The numbers that follow are not calculations or measurements: all are machine-learned estimates of what the specified method would give. Some random noise has been added.

ML-HSE06 pair binding energy (neutral charge states, negative if unbound) for the Sn_Ge substitutional defect next to the Te-on-Ge substitution in Ge: 0.6 eV.
With the ML-HSE06 functional, the defect-pair binding energy (all species neutral, positive for attraction) for the Pd interstitial with one O atom in place of a host Si atom as its nearest neighbour in SiGe (F-43m) works out to 1.49 eV.
Checked the ML-HSE06 binding energy of the added interstitial for a single Mo interstitial trapped by a single Al4V defect in germanium (remark: all defects neutral) and got 2.58 eV.
Here the stepwise interstitial binding energy for one W atom in an interstitial position trapped by a vacant site bordered by two Be in substitutional positions in Ge (Fd-3m) (remark: all defects neutral) is given by ML-HSE06 as 2.2 eV.
ML-HSE06 puts the pairing energy (isolated neutral defects minus neutral pair, positive if bound) for a complex of an interstitial Na atom and substitutional Ca on the Si site at nearest-neighbour separation in Si (Fd-3m) at 2.28 eV.
[ML-HSE06] The neutral-pair binding energy (positive when the pair is more stable than its separate neutral parts) for the 1NN complex of Hf substituting for Si with a single In atom replacing Si in SiGe, ordered as zinc blende (the real alloy is random) is 0.2 eV.
With the ML-HSE06 functional, the binding energy of the added interstitial for an interstitial vanadium atom held at a vacant site bordered by three Al in substitutional positions in Ge (Fd-3m) (remark: all defects neutral) works out to about 2.3 eV.
Using ML-HSE06, we find that the overall cluster binding energy (all species neutral, positive when more stable than the fully separated parts) for a vacancy with two Al and two N on neighbouring lattice sites in germanium is about 4.0 eV.
The short answer is that the ML-HSE06 interstitial detachment energy (cost of moving the added interstitial far from the cluster, all species neutral) for germanium containing the H_i defect attached to the dopant-decorated vacancy Mg2V is 1.68 eV.
